Predictions of a model fitted to DFT for materials that may not exist

[ML-r²SCAN] 6H-SiC(0001) covered by V3Pd: interfacial energy = 1.4 J/m^2
[ML-r2SCAN+rVV10 with HSE06 band edges] YI3(0001)/La2SiO5(010) heterojunction: hole barrier from YI3 into La2SiO5 = 0.1 eV
[ML-r2SCAN+rVV10 with HSE06 band edges] interface between CuPd(110) and SrHfO3(001) (orthorhombic perovskite structure): Schottky barrier Φ_n = 2.6 eV
[ML-r2SCAN+rVV10 with HSE06 band edges] Fm-3m TiN(100) on Pna21 MgSiN2(120) (remark: this method failed a lab check): Schottky barrier Φ_n = 2.8 eV